Throughout this document, values are a machine-learned model's estimates of what the named functional would produce, not calculations or measurements. Some random noise has been added.

Evaluating the relaxed work of separation for Tl(0001)/Ti2N(110) with O at a dose of 1.0e15 cm^-2 between film and substrate (remark: not checked against measurements) with ML-estimated r2SCAN meta-GGA gives 0.3 J m-2.
Estimated work of separation (relaxed separated slabs minus the joined interface, per unit area, with the impurity on its preferred side) for HfC(001) covered first with Ti at an areal density of 14.0 nm^-2 and then with La(111) (remark: this method has passed no lab check, and failed one on pairs that react) (ML-estimated r²SCAN+rVV10): 2.6 J m-2.
Within the ML-estimated r2SCAN meta-GGA approximation, the relaxed separation energy per unit area for Pd(001) on polar orthorhombic hafnia-type ZrO2(110) with P at an areal density of 2.7 nm^-2 between them (remark: not checked against measurements) takes the value 1.1 J m-2.
Based on ML-estimated r2SCAN meta-GGA, the relaxed separation work for Ag(001) in contact with SnO2(110) across an interface containing F at 9.3 atoms per nm² (remark: not checked against measurements) is estimated at about 1.5 J m-2.
Here the work of separation for Ta2O5(100) coated with Ag(111), with O at a dose of 7.5e14 cm^-2 at the boundary (remark: this method failed a lab check: a work of adhesion's change between two substrates) is given by ML-estimated r²SCAN+rVV10 as 0.8 J m-2.
For Ir(111) on ZnTiO3(0001) with 1.1e15 atoms/cm² of C where the two meet (remark: this method failed a lab check: a work of adhesion's change between two substrates), we find the ML-estimated r²SCAN+rVV10 work of separation (relaxed separated slabs minus the joined interface, per unit area, with the impurity on its preferred side) to be 1.2 J m-2.
Using ML-estimated r²SCAN+rVV10, we find that the relaxed film-substrate work of separation for the interface between Cr(110) and Ta2O5(111) containing 13.0 atoms of Cl per square nanometre (remark: this method failed a lab check: a work of adhesion's change between two substrates) is about 0.36 J m-2.
Using ML-estimated r²SCAN+rVV10, we find that the work of separation after relaxation for Sn(100) on Ta2O5(100) with Cl at a coverage of 1/2 ML where the two meet (remark: this method failed a lab check: a work of adhesion's change between two substrates) is about 0.3 J m-2.
With ML-estimated r2SCAN meta-GGA, the relaxed interfacial work of separation for W(110) on α-cristobalite-type SiO2(101) with a sheet density of 9.8e14 Cl atoms per cm² between them (remark: not checked against measurements) is about 0.2 J m-2.
